Task: estimate the ML-HSE06 + spin-orbit coupling result for InAs/In0.625Ga0.375P on InP(001) (remark: this method failed a lab check).
Answer: electron barrier from the first layer into the second layer 0.58 eV

Q: What does ML-HSE06 + spin-orbit coupling give for In0.125Al0.875Sb/AlP on GaSb(110) (remark: this method failed a lab check)?
A: The electron barrier from the first layer into the second layer is -0.89 eV.

Q: What does ML-HSE06 + spin-orbit coupling give for Cd0.125Zn0.875O/InN on ZnO(0001) (remark: this method failed a lab check)?
A: The electron barrier from the first layer into the second layer is -0.75 eV.

Task: estimate the ML-HSE06 + spin-orbit coupling result for the interface of InAs with AlxGa1−xSb (x = 0.375), strained to In0.25Al0.75As (001) (remark: this method failed a lab check).
Answer: electron barrier from the first layer into the second layer 0.92 eV

Task: estimate the ML-HSE06 + spin-orbit coupling result for the interface of In0.3125Ga0.6875As0.5625P0.4375 with ZnSe, strained to ZnS (001) (remark: this method failed a lab check).
Answer: electron barrier from the first layer into the second layer 0.16 eV

Q: What does ML-HSE06 + spin-orbit coupling give for the interface of CdxZn1−xO (x = 0.0625) with In0.0625Al0.3125Ga0.625N, strained to GaN (0001) (remark: this method failed a lab check)?
A: The electron barrier from the first layer into the second layer is 0.70 eV.

Task: estimate the ML-HSE06 + spin-orbit coupling result for the interface of In0.25Al0.75As0.875P0.125 with Si0.84375Ge0.125Sn0.03125, strained to GaAs (001) (remark: this method failed a lab check).
Answer: electron barrier from the first layer into the second layer -0.56 eV

Task: estimate the ML-HSE06 + spin-orbit coupling result for the interface of In0.1875Ga0.8125As0.625Sb0.375 with In0.375Ga0.625P0.375Sb0.625, strained to Ge (110) (remark: this method failed a lab check).
Answer: electron barrier from the first layer into the second layer -0.05 eV

Q: What does ML-HSE06 + spin-orbit coupling give for the interface of HgxCd1−xTe (x = 0.625) with AlP1−xSbx (x = 0.0625), strained to Zn0.25Cd0.75Se (001) (remark: this method failed a lab check)?
A: The electron barrier from the first layer into the second layer is 0.28 eV.

Q: What does ML-HSE06 + spin-orbit coupling give for the interface of Al0.125Ga0.875As0.375Sb0.625 with In0.625Al0.375As0.8125Sb0.1875, strained to GaSb (001) (remark: this method failed a lab check)?
A: The electron barrier from the first layer into the second layer is -0.14 eV.

Task: estimate the ML-HSE06 + spin-orbit coupling result for the interface of InAs with In0.8125Al0.1875As0.875P0.125, strained to InAs (001) (remark: this method failed a lab check).
Answer: electron barrier from the first layer into the second layer 0.30 eV

Task: estimate the ML-HSE06 + spin-orbit coupling result for the interface of InxGa1−xAs (x = 0.5625) with In0.25Al0.75As0.75Sb0.25, strained to Al0.625Ga0.375Sb (001) (remark: this method failed a lab check).
Answer: electron barrier from the first layer into the second layer 0.92 eV

Q: What does ML-HSE06 + spin-orbit coupling give for Si0.59375Ge0.40625/Si0.6875Ge0.3125 on Si(001) (remark: this method failed a lab check)?
A: The electron barrier from the first layer into the second layer is -0.04 eV.

Q: What does ML-HSE06 + spin-orbit coupling give for the interface of GaAs1−xSbx (x = 0.3125) with InxGa1−xP (x = 0.625), strained to In0.0625Al0.9375As (001) (remark: this method failed a lab check)?
A: The electron barrier from the first layer into the second layer is 0.00 eV.

Q: What does ML-HSE06 + spin-orbit coupling give for the interface of AlAs1−xPx (x = 0.875) with ZnxMg1−xS (x = 0.875), strained to InP (001) (remark: this method failed a lab check)?
A: The electron barrier from the first layer into the second layer is 0.26 eV.

Task: estimate the ML-HSE06 + spin-orbit coupling result for Al0.8125Ga0.1875As0.75Sb0.25/GaAs0.9375Sb0.0625 on GaAs(110) (remark: this method failed a lab check).
Answer: electron barrier from the first layer into the second layer -0.05 eV

Q: What does ML-HSE06 + spin-orbit coupling give for Al0.5625Ga0.4375As/InP on GaAs(001) (remark: this method failed a lab check)?
A: The electron barrier from the first layer into the second layer is -0.53 eV.

Q: What does ML-HSE06 + spin-orbit coupling give for the interface of AlAs1−xSbx (x = 0.875) with In0.3125Al0.5625Ga0.125Sb, strained to InP (001) (remark: this method failed a lab check)?
A: The electron barrier from the first layer into the second layer is -0.02 eV.

Q: What does ML-HSE06 + spin-orbit coupling give for Si0.6875Ge0.3125/Si0.71875Ge0.28125 on Si(001) (remark: this method failed a lab check)?
A: The electron barrier from the first layer into the second layer is -0.01 eV.

Task: estimate the ML-HSE06 + spin-orbit coupling result for the interface of GaAs1−xSbx (x = 0.3125) with In0.375Ga0.625As0.125P0.875, strained to MgS0.9375Te0.0625 (110) (remark: this method failed a lab check).
Answer: electron barrier from the first layer into the second layer 0.01 eV

Q: What does ML-HSE06 + spin-orbit coupling give for the interface of GaSb with In0.3125Al0.4375Ga0.25As, strained to InP (001) (remark: this method failed a lab check)?
A: The electron barrier from the first layer into the second layer is -0.41 eV.

Task: estimate the ML-HSE06 + spin-orbit coupling result for the interface of GaAs1−xPx (x = 0.8125) with GaAs1−xPx (x = 0.875), strained to In0.1875Al0.8125P (001) (remark: this method failed a lab check).
Answer: electron barrier from the first layer into the second layer -0.04 eV

Q: What does ML-HSE06 + spin-orbit coupling give for the interface of InAs1−xPx (x = 0.3125) with Al0.5625Ga0.4375As0.625P0.375, strained to InAs (001) (remark: this method failed a lab check)?
A: The electron barrier from the first layer into the second layer is 0.50 eV.

Task: estimate the ML-HSE06 + spin-orbit coupling result for the interface of In0.1875Al0.125Ga0.6875As with AlAs1−xPx (x = 0.0625), strained to GaAs (001) (remark: this method failed a lab check).
Answer: electron barrier from the first layer into the second layer 0.14 eV

Task: estimate the ML-HSE06 + spin-orbit coupling result for the interface of InxGa1−xAs (x = 0.6875) with AlAs1−xSbx (x = 0.3125), strained to In0.375Al0.625As (001) (remark: this method failed a lab check).
Answer: electron barrier from the first layer into the second layer 0.88 eV

Q: What does ML-HSE06 + spin-orbit coupling give for the interface of In0.125Al0.875As0.9375P0.0625 with InxGa1−xP (x = 0.3125), strained to GaAs (001) (remark: this method failed a lab check)?
A: The electron barrier from the first layer into the second layer is 0.10 eV.

Q: What does ML-HSE06 + spin-orbit coupling give for the interface of GaP with Al0.125Ga0.875As0.1875Sb0.8125, strained to GaAs (001) (remark: this method failed a lab check)?
A: The electron barrier from the first layer into the second layer is 0.14 eV.

Task: estimate the ML-HSE06 + spin-orbit coupling result for the interface of In0.8125Ga0.1875As0.5625P0.4375 with In0.75Ga0.25As0.8125P0.1875, strained to GaAs (110) (remark: this method failed a lab check).
Answer: electron barrier from the first layer into the second layer -0.09 eV

Task: estimate the ML-HSE06 + spin-orbit coupling result for the interface of AlxGa1−xP (x = 0.875) with In0.25Al0.375Ga0.375As0.75P0.25, strained to GaAs (001) (remark: this method failed a lab check).
Answer: electron barrier from the first layer into the second layer 0.51 eV

Q: What does ML-HSE06 + spin-orbit coupling give for the interface of AlAs with InP, strained to GaAs (001) (remark: this method failed a lab check)?
A: The electron barrier from the first layer into the second layer is -0.30 eV.

Q: What does ML-HSE06 + spin-orbit coupling give for the interface of In0.4375Ga0.5625As0.9375P0.0625 with AlxGa1−xAs (x = 0.9375), strained to GaAs (001) (remark: this method failed a lab check)?
A: The electron barrier from the first layer into the second layer is 0.46 eV.

Task: estimate the ML-HSE06 + spin-orbit coupling result for the interface of AlxGa1−xSb (x = 0.0625) with In0.625Ga0.375As0.1875Sb0.8125, strained to GaSb (110) (remark: this method failed a lab check).
Answer: electron barrier from the first layer into the second layer -0.33 eV